# Properties predicted by machine learning for possibly hypothetical materials (not simulated directly)

We ran ML-r2SCAN meta-GGA on Ga7Zr8TiN16 (space group P-1) and found that its energy of formation is -1.20 eV per atom. We ran ML-r2SCAN meta-GGA on Y4In3 (space group No. 148) and found that its predicted band gap is 0.00 eV. When LiCo4Al2As2 (space group No. 123) is calculated with ML-r2SCAN meta-GGA, the bulk modulus is 96 GPa. We ran ML-r2SCAN meta-GGA on the neutral point defect V_Hg in BaHg3O4 (space group No. 1) (Hg-rich) and found that its defect formation energy is 2.45 eV. When Sr5CeThV2HN9 (space group P-1) is calculated with ML-r2SCAN, quasi-harmonic to first order, the mean linear thermal expansion at 300 K by r2SCAN is 9.7 10⁻⁶/K. We ran ML-r2SCAN+rVV10 on monolayer phosphorene on Cu(110) and found that its unrelaxed work of separation is 1.67 J/m². We ran an ML model of a learned potential on a-Ta20.6Si10.8Mg3.5O42.3N22.8 and found that its density is 5.97 g/cm³. When In0.75Ga0.25As/In0.9375Al0.0625P on InP(001) is calculated with ML-HSE06+SOC (remark: this method failed a lab check), the hole barrier from the first layer into the second is 0.53 eV. When a Sr(111) coating on VN(001) (rock salt structure) is calculated with ML-r2SCAN+rVV10 (remark: this method failed a lab check), the work of separation is 1.33 J/m². We ran ML-r2SCAN+rVV10 on Al2Si9C9O4 (space group No. 156) and found that its bulk modulus is 194 GPa. We ran ML-r2SCAN meta-GGA on Hf3Mg6Zr5Sc10Pb3 (space group No. 193) and found that its energy of formation is -0.15 eV per atom. We ran ML-r2SCAN+rVV10 with HSE06 band edges on monolayer WSSe (S side down) on Sn(101) (remark: this method failed a lab check) and found that its electron barrier is 0.53 eV. We ran ML-optB86b-vdW on Sn2Se3S (space group No. 166) and found that its energy of formation is -0.36 eV per atom. When Y3ScSn2 (space group No. 72) is calculated with ML-r2SCAN meta-GGA, the shear modulus is 36.3 GPa. When the neutral point defect V_Sr in Sr2Pt2Y (space group No. 15) (Sr-rich) is calculated with ML-r2SCAN meta-GGA, the defect formation energy is 1.94 eV. When the (001) surface of Hf5BN4 (space group I4/m) is calculated with ML-r2SCAN meta-GGA, the work function is 2.62 eV.